These calculated values have been blurred a little, so none is exact.

Question: For the molybdenum–vacancy pair moving on the tantalum sublattice in rock-salt tantalum carbide (remark: The lowest form has the vacancy as far from the guest as the definition allows, so they may repel, and be kept together only by the definition), what is the top of the highest hop in which the guest moves in approximate DFT-r2SCAN? Answer: about 3.7 eV.
This section concerns the yttrium–vacancy pair moving on the aluminum sublattice in aluminum nitride (-3 charge state), whose top of the highest hop in which the guest moves in approximate DFT-HSE06 is about 0.7 eV.
For the top of the highest hop in which the guest moves for the carbon–vacancy pair moving on the oxygen sublattice in zircon-type hafnium silicate (-2 charge state) (remark: At the highest saddle the closed shell isn't the lowest electronic state), the approximate DFT-HSE06 value is 3.5 eV.
[approximate DFT-HSE06] The top of the highest hop in which the guest moves for the hafnium–vacancy pair moving on the indium sublattice in bixbyite indium oxide (-2 charge state) is about 3.3 eV.
Within the approximate DFT-r2SCAN approximation, the top of the highest hop in which the guest moves for the beryllium–vacancy pair moving on the aluminum sublattice in θ-alumina (-4 charge state) (remark: The guest and the vacancy have formal charges of one sign, so they may repel, and be kept together only by the definition) takes the value about 1.9 eV.
For the top of the highest hop in which the guest moves for the tungsten–vacancy pair moving on the tin sublattice in rutile tin dioxide (-2 charge state), the approximate DFT-HSE06 value is about 3.13 eV.
With exchange and correlation described by approximate DFT-r2SCAN, the top of the highest hop in which the guest moves for the indium–vacancy pair moving on the aluminum sublattice in aluminum is about 0.57 eV.
This section concerns the lithium–vacancy pair moving on the zinc sublattice in zinc telluride (-3 charge state) (remark: The guest and the vacancy have formal charges of one sign, so they may repel, and be kept together only by the definition), whose top of the highest hop in which the guest moves in approximate DFT-r2SCAN is about 0.72 eV.
When the germanium–vacancy pair moving on the nickel sublattice in nickel is treated with approximate DFT-r2SCAN, the top of the highest hop in which the guest moves is about 0.73 eV.
